Estimates, from a fitted model

For each compound: ML-estimated Debye temperature [kelvin]; ML-estimated volume per atom [Å³]; ML-estimated heat of formation [eV/atom]; ML-estimated thermal conductivity [W/(m K)]; ML-estimated Young modulus [GPa]
NbSr7Si2N9 = 380 16.40 -1.24 1.79 112
AgP10Sm3SrZn9 = 331 20.0 -0.78 1.90 107
PbZr0.14Ti0.532V0.028Pd0.3O3 = 285 13.36 -2.05 1.35 98
Pd2CaB2 = 322 14.34 -0.48 26.6 130
Si4Pt = 422 15.53 -0.25 16.3 180
Ru2O3 = 533 10.34 -1.00 26.0 255
Ba2NiS3 = 259 25.6 -1.73 1.04 62
Cr3K2P3 = 279 20.4 -0.49 5.00 57
Au0.1Pt0.9Te2 = 198 24.6 -0.27 8.9 79
Pb0.3Sr0.7Se0.4Te0.6 = 190 33.0 -1.52 0.67 59
MnCr2Au = 307 14.52 -0.07 21.5 163
Na0.6Li0.4F [Fm-3m] = 539 10.73 -3.08 7.4 83
CeAs3Ru = 294 19.69 -0.84 2.21 145
GeTePbSe = 154 28.2 -0.33 0.62 34.8
Rb0.1Cs0.9Cl = 166 36.1 -2.29 0.66 22.7
TeBi2S0.47O1.53 [I4/mmm] = 186 22.1 -0.81 0.86 70
Ba3SnSb2Te8 = 160 35.8 -0.93 0.404 40.4
NbTiZr0.9S0.1 = 226 19.27 -0.14 9.5 85
NbFeCa2O6 = 556 11.67 -2.90 3.12 211
NaSbS3 = 210 24.6 -0.59 1.23 27.8
ErSn2Pt2C [I4/mmm] = 212 18.39 -0.59 10.1 115
Au2BaAl9 = 346 19.65 -0.36 25.2 114
TiCr2B14 = 1080 7.76 -0.33 18.3 470
Cr3Na2As3 = 246 18.83 -0.39 4.31 61
Cs3TlCu5 = 121 30.9 0.05 13.2 21.8
Ti2C21B6 [Fm-3m] = 869 9.33 0.15 41.8 278
Al3PdBa = 312 22.0 -0.56 22.1 93
LaMnS3 = 302 21.1 -1.74 1.24 82
Nb0.8CoSb0.95S0.05 [F-43m] = 364 17.50 -0.37 5.1 187
PtSnNb [Pnma] = 231 18.12 -0.50 4.91 136
AuCuNiMnPt = 258 13.92 -0.19 38.0 162
BaGe4 = 255 24.0 -0.35 6.8 62